Surrogate-model predictions

## HfH2(112) (I4/mmm)/La2O2S(01-11) (P-3m1)
surrogate r2SCAN+rVV10 results
remark: this method failed a lab check: work of separation
work of separation: 1.2 J/m²

## P-1 Ca2V2O7(101) on I4/mmm SrO2(001)
surrogate r2SCAN+rVV10 results
work of separation: 0.6 J/m²

## P6222 NbGe2(0001) on I4/mmm ZrH2(112)
surrogate r2SCAN+rVV10 results
work of separation: 2.6 J/m²

## BaAg5(10-10) (P6/mmm)/TiSb2(101) (I4/mcm)
surrogate r2SCAN+rVV10 results
work of separation: 1.4 J/m²

## Tb2O2Te(102) (I4/mmm)/Li2PdO2(001) (Immm)
surrogate r2SCAN+rVV10 results
work of separation: 1.2 J/m²

## LiPb(01-12) (R-3m)/V3Ge(100) (Pm-3n)
surrogate r2SCAN+rVV10 results
work of separation: 2 J/m²

## Pd(001) in contact with TaN-terminated ε-TaN-type TaN(11−21)
surrogate r2SCAN+rVV10 results
remark: this method has passed no lab check, and failed one on pairs that react
work of separation: 3.8 J/m²

## VP(10-10) (P6_3/mmc)/TaN(11-20) (P-62m)
surrogate r2SCAN+rVV10 results
work of separation: 1.7 J/m²

## Cmcm NbB(010) on F-43m CdTe(100)
surrogate r2SCAN+rVV10 results
remark: this method failed a lab check: work of separation
work of separation: 2.2 J/m²

## Ti3SiC2(0001) (P6_3/mmc)/Mg4Nb2O9(0001) (P-3c1)
surrogate r2SCAN+rVV10 results
remark: this method failed a lab check: work of separation
work of separation: 3.1 J/m²

## YSi2(101) (I4_1/amd)/SrCaSi(101) (Pnma)
surrogate r2SCAN+rVV10 results
remark: this method failed a lab check: work of separation
work of separation: 1.4 J/m²

## Ti3Al(20-21) (P6_3/mmc)/Cu2GeTe3(010) (Imm2)
surrogate r2SCAN+rVV10 results
work of separation: 2.3 J/m²

## P4/nmm BiOI(001) on I-42d CuInSe2(110)
surrogate r2SCAN+rVV10 results
work of separation: 0.2 J/m²

## MgCu2(110) (Fd-3m)/PbTiO3(100) (P4mm)
surrogate r2SCAN+rVV10 results
remark: this method failed a lab check: work of separation
work of separation: 1.8 J/m²

## Co2MnGa(110) (Fm-3m)/CaCrO4(101) (I4_1/amd)
surrogate r2SCAN+rVV10 results
remark: this method failed a lab check: work of separation
work of separation: 1.5 J/m²

## P-3c1 Mg4Nb2O9(0001) on R-3c Cr2O3(0001)
surrogate r2SCAN+rVV10 results
work of separation: 2.8 J/m²

## P4/mmm TaRu(111) on F-43m GaP(111)A
surrogate r2SCAN+rVV10 results
remark: this method failed a lab check: work of separation
work of separation: 3.1 J/m²

## LiBr(100) (Fm-3m)/CdCl2(0001) (R-3m)
surrogate r2SCAN+rVV10 results
work of separation: 0.2 J/m²

## CuAu3(110) (Pm-3m)/WB(001) (I4_1/amd)
surrogate r2SCAN+rVV10 results
work of separation: 2.8 J/m²

## Fd-3m Si(110) on P-3m1 SrMg2As2(0001)
surrogate r2SCAN+rVV10 results
work of separation: 1.1 J/m²

## LaMg2(111) (Fd-3m)/MoO2(10-1) (P2_1/c)
surrogate r2SCAN+rVV10 results
work of separation: 3.2 J/m²

## Fm-3m Pd(100) on Amm2 BaTiO3(010)
surrogate r2SCAN+rVV10 results
remark: this method failed a lab check: work of separation
work of separation: 1.3 J/m²

## P-6m2 MoP(10-11) on P63/mmc MnSb(10-10)
surrogate r2SCAN+rVV10 results
work of separation: 2.3 J/m²

## P4/mmm FePt(001) on I-42d CuBSe2(103)
surrogate r2SCAN+rVV10 results
remark: this method failed a lab check: work of separation
work of separation: 2.9 J/m²

## NbC(100) (Fm-3m)/In(110) (I4/mmm)
surrogate r2SCAN+rVV10 results
work of separation: 1 J/m²

## Pnnm NiSb2(101) on F-43m CdTe(100)
surrogate r2SCAN+rVV10 results
remark: this method failed a lab check: work of separation
work of separation: 0.6 J/m²

## I4/mcm Ta5Ge3(110) on R3m InSe(0001)
surrogate r2SCAN+rVV10 results
remark: this method failed a lab check: work of separation
work of separation: 1.8 J/m²

## Fe2O3(0001) (R-3c)/Ca2Si(100) (Pnma)
surrogate r2SCAN+rVV10 results
work of separation: 3.2 J/m²

## Pm-3m SrMg(111) on Fm-3m ThGe(100)
surrogate r2SCAN+rVV10 results
work of separation: 1.4 J/m²

## ScSe(100) (Fm-3m)/GaSb(100) (F-43m)
surrogate r2SCAN+rVV10 results
remark: this method failed a lab check: work of separation
work of separation: 0.9 J/m²

## Ta2Si(112) (I4/mcm)/BaF2(111) (Fm-3m)
surrogate r2SCAN+rVV10 results
remark: this method failed a lab check: work of separation
work of separation: 0.9 J/m²

## CaCd2Sb2(0001) (P-3m1)/SiO2(01-11) (P3_221)
surrogate r2SCAN+rVV10 results
work of separation: 0.8 J/m²